# Surrogate-model predictions for materials that may not exist (not first-principles results)

When the LaSn3/GaP(110) interface is calculated with ML-DFT-r2SCAN, the interface energy is 0.38 J/m².

We ran ML-DFT-r2SCAN on K3CeNp2Sb6 in C2/m, no. 12 and found that its plasma frequency is 1.15 eV.

When Ra3GeO in Pnma, no. 62 (temperature: 300 K) is calculated with ML-r2SCAN+rVV10, the isotopically pure lattice thermal conductivity is 0.90 W/(m K).

When AgMg2FrSe4 in Pmn21 is calculated with ML-r2SCAN+rVV10, the shear modulus is 8.4 GPa.

We ran ML-r2SCAN+rVV10 on CuAu(101) on LaInO3(100) (orthorhombic perovskite structure) (remark: this method failed a lab check) and found that its work of separation is 1.22 J/m².

When crystalline AuPt on amorphous HfO2 with 2 O/nm² between them is calculated with ML-DFT-r2SCAN (remark: a learned potential made the glass), the unrelaxed work of separation is 1.83 J/m².

We ran ML-DFT-r2SCAN on Hf2MgZr6Al2Zn4 in Pmm2, no. 25 and found that its plasma energy in r2SCAN is 2.65 eV.

When the AuGeSe (01-18) surface in R-3m, no. 166 is calculated with ML-r2SCAN+D4, the surface energy is 0.42 J/m2.

When MnSc2CrO6 in P21/c, no. 14 is calculated with ML-r2SCAN+U, the energy of formation is -3.07 eV/atom.

We ran ML-r2SCAN+rVV10 on cubic HfO2(111) with a Pt5Se4(001) overlayer (remark: this method failed a lab check) and found that its work of separation is 0.58 J/m².

We ran an ML model of a learned potential on melt-quenched amorphous SiTe (atomic ratio Si:Te = 13:87) and found that its density is 5.24 g/cm³.

We ran ML-DFT-HSE06 on LaTa3MnPtO13 in C2/c, no. 15 and found that its energy of formation is -2.50 eV/atom.

When Hf3Te2(001) on top of AgTaF6(001), lattice match 3 is calculated with ML-r2SCAN+rVV10 with HSE06 band edges (remark: this method failed a lab check), the electron barrier is 2.11 eV.

When ScSBr in Pmmn, no. 59 is calculated with ML-r2SCAN+rVV10 and HSE06, the static permittivity is 11.4.

We ran ML-DFT-HSE06 on Ge_Al in InAlN2 in Pmc21, no. 26 (remark: further charges may be stable) and found that its transition level above valence band (+1/0) is 2.49 eV.

We ran ML-r2SCAN+rVV10 with HSE06 band edges on Mg(10-11) on top of SrF2(111) (remark: this method failed a lab check) and found that its electron barrier is 1.87 eV.

We ran ML-DFT-r2SCAN on Mn3VSe4 in P-43m, no. 215 and found that its plasma frequency is 1.00 eV.

We ran ML-r2SCAN+rVV10 on Na2CeUTe4 in P2/m, no. 10 and found that its hole mass is 4.0 m_e.

When RbCr5Te4Se4 in P-1, no. 2 is calculated with ML-DFT-HSE06, the estimated band gap is 0.33 eV.

We ran ML-DFT-r2SCAN on Y8Ga6SnAu in R-3 and found that its energy of formation is -0.70 eV/atom.

When melt-quenched amorphous Ta–Zr–O (19.5 at.% Ta, 10.5 at.% Zr and 69.9 at.% O) is calculated with ML-r2SCAN+rVV10 (remark: a learned potential made the glass), the formation energy is -3.23 eV/atom.

When NiHf3S6 in R3, no. 146 is calculated with ML-vdW-DF3-opt2, the estimated band gap is 0.23 eV.

We ran ML-r2SCAN+U on FrFe4CoAg6F21 in C2/m, no. 12 and found that its estimated band gap is 1.76 eV.

We ran ML-r2SCAN+U on ScCr2TiO6 in R3, no. 146 and found that its bulk modulus is 211 GPa.

We ran ML-DFT-r2SCAN on neutral V_Sc in Sc2CuAl9 in P4/mmm, no. 123 (scandium chemical potential at its upper limit) and found that its defect formation energy is 2.05 eV.

When amorphous Se98Sr2 oxide is calculated with ML-DFT-HSE06 (remark: a learned potential made the glass), the estimated gap with tail states is 4.14 eV.

We ran ML-DFT-r2SCAN on amorphous SiO2/HfO2 with an oxide layer of 75% Th and 25% Mo (remark: a learned potential made the glass; this method failed a lab check; the HfO2 is largely crystalline) and found that its threshold shift is -0.314 V.

When the CsLuZr9N12 (001) surface in Cmcm, no. 63 is calculated with ML-DFT-r2SCAN, the surface energy is 0.15 J/m2.

When melt-quenched amorphous GaGeSeS (atomic ratio Ga:Ge:Se:S = 19:15:46:20) is calculated with ML-r2SCAN+D3 (remark: a learned potential made the glass), the estimated gap without tail states is 1.79 eV.

When NaPb3O6 in R3, no. 146 is calculated with ML-DFT-r2SCAN, the bulk modulus is 100 GPa.

We ran ML-r2SCAN with HSE06 band edges on YGa2 on GaAs(001) (remark: this method failed a lab check) and found that its electron barrier is 0.40 eV.

When the TaV5Zr6 (110) surface in C2/m, no. 12 is calculated with ML-RPBE, the adsorption energy of H by RPBE is -0.87 eV.